Machine-learning estimates, not calculations

[surrogate HSE06] SiGe (F-43m), interstitial C atom in the -2 charge state, ordered zinc-blende: hopping barrier for long-range diffusion = 0.85 eV